Output of a DFT surrogate for possibly hypothetical materials (not first-principles results):

ML-r²SCAN+rVV10 predicts that Fm-3m Pb(111) on P42/mnm TiO2(101) (remark: this method failed a lab check) has a work of separation of 0.55 J/m2.
ML-r²SCAN with HSE06 band edges gives a H_i center in orthorhombic Sr2ScGaO5 (strontium scandium gallium oxide) (Cmc21) (at the defect's most favorable μ limit) (remark: further charges may be stable) a formation energy (E_F = E_g/2) of 0.67 eV.
ML-r²SCAN+rVV10 predicts that a-Nb-Ti-Ta-O (cation ratio Nb:Ti:Ta = 63:24:13) (remark: a learned potential made the glass) has a mass density ρ_m of 4.64 g/cm3.
ML-r²SCAN+rVV10 with HSE06 band edges predicts that a Se_i center in monoclinic Al15AgTe8Se15 (P2/c) (remark: further charges may be stable) has a donor level (0/1+) above E_v of 0.40 eV.
ML-r²SCAN+rVV10 with HSE06 band edges predicts that Co(0001) on In2O3(11−20) (corundum structure) has an E_c − E_F at the interface of -0.52 eV.
ML-r²SCAN+U and HSE06 predicts that monoclinic BaMgPuO6 (barium magnesium plutonium oxide) (C2) has a low-frequency dielectric constant of 12.5.
ML-r²SCAN+rVV10 gives monoclinic Rb2NpPuSe4 (rubidium neptunium plutonium selenide) (P2/m) (evaluated at temperature T = 300 K) an isotope-pure lattice thermal conductivity (LTC) of 2.44 W m-1 K-1.
ML-r2SCAN predicts that the (130) face of orthorhombic AgScSnS3 (silver scandium tin sulfide) (Cmcm) has an ionization potential of 5.12 eV.
ML-r²SCAN+rVV10 with HSE06 band edges predicts that Pm-3m PrCd(100) deposited on I4mm BST50(100) [perovskite (110)] (remark: this method failed a lab check; 4f levels left out) has an E_c − E_F at the interface of 0.04 eV.
an ML model of a dielectric-dependent hybrid + SOC predicts that La0.5Y0.5Al0.25In0.75O3/KTaxNb1−xO3 (x = 0.5), coherently strained to (001)-oriented SrTiO3 (remark: this method failed a lab check) has an E_c(KTa0.5Nb0.5O3) - E_c(La0.5Y0.5Al0.25In0.75O3) of -2.22 eV.
ML-r²SCAN+rVV10 gives the Fm-3m calcium(100)/P-6m2 tungsten carbide (11-20) interface (remark: this method failed a lab check) a work of separation of 2.45 J/m2.
ML-r2SCAN gives Pt3Hf on amorphous HfSiO4 (remark: a learned potential made the glass) an unrelaxed work of separation of 1.22 J/m2.